Neural-network predictions:

| Formula | Theory | Remark | Electron barrier from the first layer into the second [eV] |
|---|---|---|---|
| PbHfO3/NaSbO3 on BaTiO3(001) | an ML model of a dielectric-dependent hybrid with spin–orbit coupling | this method failed a lab check | -1.68 |
| KSb0.75Nb0.25O3/Pb0.5Sr0.5HfO3 heterojunction (substrate: SrTiO3(001)) | an ML model of a dielectric-dependent hybrid with spin–orbit coupling | this method failed a lab check | 2.15 |
| β-Al0.25In0.25Ga1.5O3/β-Al1.25In0.5Ga0.25O3 on β-Sc2O3(001) | an ML model of a dielectric-dependent hybrid with spin–orbit coupling | this method failed a lab check | 0.43 |
| Ba0.5Pb0.5Hf0.25Sn0.75O3/LaScO3 on KTaO3(001) | an ML model of a dielectric-dependent hybrid with spin–orbit coupling | this method failed a lab check | 1.99 |
| YGaO3/AgNb0.5Ta0.5O3 heterojunction (substrate: KTaO3(001)) | an ML model of a dielectric-dependent hybrid with spin–orbit coupling | this method failed a lab check | -2.11 |
| NaSbO3/NaTa0.25Sb0.75O3 on LaAlO3(001) | an ML model of a dielectric-dependent hybrid with spin–orbit coupling | this method failed a lab check | 0.98 |
| β-Sc0.5In0.25Ga1.25O3/β-AlGa0.75In0.25O3 heterojunction (substrate: β-Ga2O3(001)) | an ML model of a dielectric-dependent hybrid with spin–orbit coupling | this method failed a lab check | 0.23 |
| BaSn0.25Ti0.75O3/SrSnO3 on SrZr0.75Sn0.25O3(001) | an ML model of a dielectric-dependent hybrid with spin–orbit coupling | this method failed a lab check | 0.07 |
| PbTi0.75Zr0.25O3/YInO3 heterojunction (substrate: BaTiO3(001)) | an ML model of a dielectric-dependent hybrid with spin–orbit coupling | this method failed a lab check | 1.51 |
| La0.5Bi0.5Sc0.25Lu0.75O3/BaZr0.5Ti0.5O3 on PbZr0.25Ti0.75O3(001) | an ML model of a dielectric-dependent hybrid with spin–orbit coupling | this method failed a lab check | -0.89 |
| β-Ga1.75Al0.25O3/β-In0.5Al0.5GaO3 heterojunction (substrate: β-Al0.25In0.25Ga1.5O3(010)) | an ML model of a dielectric-dependent hybrid with spin–orbit coupling | this method failed a lab check | -0.29 |
| SrSnO3/SrZr0.75Sn0.25O3 on NdGaO3(001) | an ML model of a dielectric-dependent hybrid with spin–orbit coupling | this method failed a lab check | 1.82 |
| BaTiO3/LaSc0.5Al0.5O3 heterojunction (substrate: PrScO3(001)) | an ML model of a dielectric-dependent hybrid with spin–orbit coupling | this method failed a lab check | 2.79 |
| AgNbO3/LaScO3 heterojunction (substrate: Ba0.5Sr0.5TiO3(001)) | an ML model of a dielectric-dependent hybrid with spin–orbit coupling | this method failed a lab check | 3.19 |
| β-Ga0.75Al1.25O3/β-Ga1.5Al0.5O3 heterojunction (substrate: β-Al0.25In0.25Ga1.5O3(001)) | an ML model of a dielectric-dependent hybrid with spin–orbit coupling | this method failed a lab check | -0.72 |
| LaAl0.25Y0.75O3/LaGa0.5In0.5O3 on PrScO3(001) | an ML model of a dielectric-dependent hybrid with spin–orbit coupling | this method failed a lab check | -1.51 |
| AgNbO3/AgNb0.5Ta0.5O3 heterojunction (substrate: KTaO3(001)) | an ML model of a dielectric-dependent hybrid with spin–orbit coupling | this method failed a lab check | 0.32 |
| Ag0.5K0.5TaO3/SrSnO3 heterojunction (substrate: PbHfO3(001)) | an ML model of a dielectric-dependent hybrid with spin–orbit coupling | this method failed a lab check | -0.18 |
| β-AlGaO3/β-Al0.25In0.25Ga1.5O3 on β-Al0.5Ga1.5O3(−201) | an ML model of a dielectric-dependent hybrid with spin–orbit coupling | this method failed a lab check | -0.78 |
| β-Ga0.5Al1.5O3/β-Al1.25In0.5Ga0.25O3 heterojunction (substrate: β-Al0.75In0.25GaO3(−201)) | an ML model of a dielectric-dependent hybrid with spin–orbit coupling | this method failed a lab check | -0.56 |
| Ba0.5Ca0.5HfO3/BiAl0.5Y0.5O3 on Y0.5Bi0.5ScO3(001) | an ML model of a dielectric-dependent hybrid with spin–orbit coupling | this method failed a lab check | -1.41 |
| Ba0.5Sr0.5Hf0.25Ti0.75O3/Y0.5Bi0.5ScO3 on Ba0.5Ca0.5TiO3(001) | an ML model of a dielectric-dependent hybrid with spin–orbit coupling | this method failed a lab check | 1.65 |
| PbSnO3/CaSnO3 heterojunction (substrate: SrHf0.25Ti0.75O3(001)) | an ML model of a dielectric-dependent hybrid with spin–orbit coupling | this method failed a lab check | 0.51 |
| β-Ga1.75In0.25O3/β-Al1.25In0.5Ga0.25O3 heterojunction (substrate: β-Ga2O3(−201)) | an ML model of a dielectric-dependent hybrid with spin–orbit coupling | this method failed a lab check | 0.67 |